Q: What does ML-r2SCAN with HSE06 band edges give for Si(Se) in In2SiSe (space group I-42d) (optimal growth conditions for forming the defect) (remark: further charges may be stable)?
A: The formation energy with Fermi level at valence band top (charge -1) is 2.06 eV.

Task: estimate the ML-r2SCAN shifted to the HSE06 gap result for Sc2WO6 (space group P42/mnm).
Answer: efficiency of an ideal solar cell 0.5 μm thick by direct absorption 0.0 %